Predictions of a model fitted to DFT for real and hypothetical materials (not first-principles results):

crystal, symmetry, method, modulus of elasticity in shear [GPa]
Sc2CoSe4, P-62m, ML-r²SCAN, 32.8
ThFeIr2, P4/mmm, ML-r²SCAN, 55
Li₂Mg₅S₆, "P4₂/nmc, #137", ML-r2SCAN+rVV10, 20.5
Ba6YFe(BO3)6, R-3, ML-r2SCAN+U, 40.9
Ba8RhAu2In, P-62m, ML-r²SCAN, 7.1
KTlRhF6, P312, ML-r²SCAN, 9.6
Ga₂GeTe₃, "R3m, #160", ML-r²SCAN, 13.8
Sr₂Ti₃O₈, "C2/m, #12", ML-r2SCAN+rVV10, 54
aluminum niobate (AlNbO₄), "I4₁/a, #88", ML-r²SCAN, 78
Y₂ZrCu₄Si₄, "I4mm, #107", ML-r²SCAN, 77
YLu₂RuO₈, "Cmmm, #65", ML-r²SCAN, 67
HfZnAl₁₁As₁₃, "P1, #1", ML-r2SCAN+rVV10, 37.7